Estimates from a network trained on simulations

Formula & Symmetry & Theory & Result \\
\hline
AgCdBaAs3 & I-4 & ML-r2SCAN+rVV10 & effective hole mass 0.47 m0 \\
CuGa7Al2Ca & P-6m2 & ML-r2SCAN meta-GGA & plasma frequency ωp 6.16 eV \\